Surrogate-model predictions

compound  symmetry  case  method  result
HfO2  Pca21  nearest-neighbor pair of a Na_i interstitial and substitutional F on the O sublattice  ML-HSE06  binding energy with pair and constituents neutral 0.88 eV
monoclinic ZrO2  -  Sn on Zr's site next to interstitial Ni  ML-HSE06  binding energy (positive if they attract) (Sn_Zr(0) + Ni_i(+1) → Sn_Zr–Ni_i(+1)) 0.25 eV
c-Si  -  Ag_Si-Pd_Si complex  ML-HSE06  neutral-state association energy 1.58 eV
3C-SiC  -  Al_Si-Li_Si complex  estimated HSE06  binding energy with the Fermi level at the valence band's top 0.37 eV